These calculated values have been blurred a little, so none is exact

Formula	Space group	System	Functional	Result
monoclinic ZrO2	-	Ru on interstitial sites, q = +4, unpaired electrons: 2	approximate r2SCAN	migration barrier (along [1 0 1]) 2.51 eV
bcc Ta	Im-3m	Ta-vacancy-assisted migration of Ta-site vanadium	approximate r2SCAN	energy barrier for three-dimensional migration 1.11 eV